These calculated values have been blurred a little, so none is exact

Compound	Space group	System	Functional	Remark	Result
hafnium oxide	Pca2$_{1}$	interstitial Ti (Ti$_{i}$) diffusion, polar orthorhombic, doubly positive, unpaired electrons: 2	approximate HSE06	r2SCAN's barrier changed by +0.40 eV from the smaller supercell to the larger, so it may not be converged in the cell's size; If the spin changes on the way, to 0 unpaired electrons, the barrier in r2SCAN could be as low as 2.57 eV	migration barrier along [0 0 1] 2.61 eV
monoclinic ZrO2	P21/c	Ge on Zr's site next to N on O's site	approximate HSE06	Ge_Zr–N_O(+5) has rearranged away from the named sites	E$_{bind}$ for (Ge$_{Zr}$–N$_{O}$) (q = +5) formed from Ge$_{Zr}$ (q = 0) + N$_{O}$ (q = +5) (energy released on pairing) 1.54 eV
α-Al2O3	R-3c	C on Al's site next to La on Al's site	approximate HSE06	C_Al–La_Al(-3) has rearranged away from the named sites; the host may rearrange around C_Al(-3)	E$_{bind}$ for (C$_{Al}$–La$_{Al}$) (q = -3) formed from C$_{Al}$ (q = -3) + La$_{Al}$ (q = 0) (energy released on pairing) 1.36 eV
4H-silicon carbide	P6$_{3}$mc	complex of Ti substituting for Si and Mg substituting for Si	approximate HSE06	-	E$_{bind}$ for (Mg$_{Si}$–Ti$_{Si}$) (q = -1) formed from Mg$_{Si}$ (q = -1) + Ti$_{Si}$ (q = 0) (energy released on pairing) -0.05 eV
alpha-gallium nitride	-	complex of Fe substituting for Ga and Be substituting for Ga	approximate HSE06	-	E$_{bind}$ for (Be$_{Ga}$–Fe$_{Ga}$) (q = 0) formed from Be$_{Ga}$ (q = 0) + Fe$_{Ga}$ (q = 0) (energy released on pairing) 0.54 eV
ordered Hf$_{0.5}$Zr$_{0.5}$O$_{2}$	Pc	complex of Si substituting for Hf and Ga substituting for Hf, long-range-ordered alloy	approximate HSE06	the host may rearrange around Ga_Hf–Si_Hf(+2); the host may rearrange around Ga_Hf(+1)	E$_{bind}$ for Fermi level at the host's own trapped hole's level (energy released on pairing) 0.46 eV
w-aluminum nitride	-	complex of S substituting for N and Hf substituting for Al	approximate HSE06	-	E$_{bind}$ for neutral pair from neutral constituents (energy released on pairing) 0.7 eV